Estimates, from a fitted model

For each compound: ML-estimated ionization energy [eV]; ML-estimated bulk modulus [gigapascals]
GaP0.3Sb0.7 | 5.1, 67
CeS3 | 5.5, 56
Zn0.9Sn1.1N2 | 5.9, 135
PH9PtC3Br2 | 6.5, 11.7
BaCuOF | 4.0, 63
AlSn2F7 | 7.2, 20.8
CdC4I2Cl4 | 7.0, 10.5
Ne0.95Cu0.05 | 14.3, 2.05